Ge$_{15}$In$_{47}$S$_{31}$Sb$_7$ glass
functional: ML-r²SCAN+rVV10
remark: a learned potential made the glass
volumetric mass density: 5.48 g/cc

ThAl$_2$HgSe$_6$ (space group Cm)
functional: ML-r²SCAN+rVV10
modulus of rigidity (G): 16.2 GPa

Ga$_2$(SeO$_3$)$_3$ (space group P6$_3$/m)
functional: ML-r2SCAN meta-GGA
modulus of rigidity (G): 24.5 GPa

Ti$_2$Se$_3$ (space group P2), Se_Ti–Ti_Se double antisite, charge: 0
functional: ML-r²SCAN+rVV10
energy required to interchange two atoms on nearby lattice sites: 5.86 eV

Si$_{1-x}$Ge$_x$ (x = 0.28125)–Zn$_{0.875}$Cd$_{0.125}$S$_{0.1875}$Se$_{0.8125}$ heterointerface, pseudomorphic on Si$_{0.75}$Ge$_{0.25}$(001)
functional: ML-HSE06 + SOC
remark: this method failed a lab check
valence-band offset (first layer minus the second layer): 0.80 eV

(2 1 0) Fe$_{13}$Ga$_3$ surface (space group Pm$\bar{3}$m)
functional: ML-r2SCAN meta-GGA
surface energy γ: 2.21 J m⁻²

molybdenum(110) in contact with α-silicon nitride-structured silicon nitride (10$\bar{1}$0)
functional: ML-r²SCAN+rVV10
remark: this method failed a lab check
ideal work of separation: 3.30 J m⁻²

S solute in Pt at 550 K
functional: ML-r2SCAN meta-GGA
segregation free energy at grain boundaries (ΔF$_{seg}$): -1.23 eV

ScAlF$_6$ (space group R$\bar{3}$)
functional: ML-r2SCAN meta-GGA
conduction-band effective mass: 13.0 m_0

In$_x$Al$_{1-x}$As (x = 0.5)–Al$_{0.625}$Ga$_{0.375}$As$_{0.5}$Sb$_{0.5}$ heterointerface, pseudomorphic on InP(001)
functional: ML-HSE06 + SOC
remark: this method failed a lab check
valence-band offset (first layer minus the second layer): -0.42 eV

Be$_4$ZnTe$_5$ (space group R3m), Cu$_\text{Be}$
functional: ML-HSE06 hybrid DFT
remark: further charges may be stable
(+1/0) level relative to the valence band maximum: 0.01 eV

amorphous Co56Hf32Nb8Si4 oxide
functional: ML-r²SCAN with HSE06's shift
remark: a learned potential made the glass; this method failed a lab check
predicted optical band gap (Tauc): 4.11 eV

NaTaO3/KNbO3 on BaSnO3(001)
functional: an ML model of a dielectric-dependent hybrid + SOC
remark: this method failed a lab check
conduction-band offset (second layer minus the first layer): -0.90 eV

Ga$_{23}$Ge$_{20}$Te$_{57}$ glass
functional: ML-r²SCAN+rVV10
remark: a learned potential made the glass
formation energy relative to the pure elements: -0.13 eV/atom

Mg4InPSe4 (space group No. 4), carriers: holes
functional: ML-HSE06 with spin-orbit coupling where it matters, averaged at 300 K, over all directions
⟨m$_h$*⟩ (HSE06): 1.32 m_0

SrZnGeAs (space group P4/nmm), (001) surface
functional: ML-DFT (PBEsol)
surface energy γ: 0.62 J m⁻²